Machine-learning estimates, not calculations

P63/mmc Ti2AlN(10-10) on Cmc21 WP2(010) / estimated r²SCAN+rVV10 / ideal work of separation 1.91 J/m²